Calculated results with some random noise added

approximate HSE06 run on α-Al2O3, Zr–Ca defect pair (Zr_Al–Ca_Al) finished: (0/+1) donor level above the valence band = 1.12 eV
approximate HSE06 run on zincblende InP, vacancy–N defect pair (V_P–N_P) finished: binding energy E_b for (N_P–V_P)^+3 formed from N_P^0 + V_P^+3 (positive means attraction) = -0.11 eV
approximate HSE06 run on rutile SnO2, Ga–F defect pair (Ga_Sn–F_O) finished: binding energy E_b for (F_O–Ga_Sn)^+1 formed from F_O^+1 + Ga_Sn^0 (positive means attraction) = 0.48 eV
approximate HSE06 run on monoclinic HfO2, vacancy–C defect pair (V_O–C_O) (remark: at or just beyond a band edge in HSE06) finished: (-3/-2) triple acceptor level above the valence band = 6.09 eV